# Properties predicted by machine learning for possibly hypothetical materials

1. monolayer SnS on Ca2N: ML-r2SCAN+rVV10 with HSE06 band edges (remark: this method failed a lab check) φ_Bn 0.9 eV
2. ML α-In₂Se₃ (octahedral In down) on an Al(100) electrode: ML-r2SCAN+rVV10 with HSE06 band edges (remark: this method failed a lab check) φ_Bn 0.0 eV
3. ML arsenene on a Cu(111) electrode: ML-r2SCAN+rVV10 with HSE06 band edges (remark: this method failed a lab check) φ_Bn 0.7 eV
4. ML MoS₂ on a WSi₂(110) electrode: ML-r2SCAN+rVV10 with HSE06 band edges (remark: this method failed a lab check) φ_Bn 0.5 eV
5. ML WSi₂N₄ on a Sc(101̄0) electrode: ML-r2SCAN+rVV10 with HSE06 band edges (remark: this method failed a lab check) φ_Bn 0.1 eV
6. monolayer ZrS3 on ZrSiS: ML-r2SCAN+rVV10 with HSE06 band edges (remark: this method failed a lab check) φ_Bn 0.2 eV
7. monolayer PtS2 on Sc(0001): ML-r2SCAN+rVV10 with HSE06 band edges (remark: this method failed a lab check) φ_Bn 1.8 eV
8. monolayer phosphorene on IrO2(110): ML-r2SCAN+rVV10 with HSE06 band edges (remark: this method failed a lab check) φ_Bn 0.3 eV